Neural-network predictions (not simulated directly)

ML-r2SCAN predicts that Ni2Pt2N (R-3m) has a G of 73 GPa.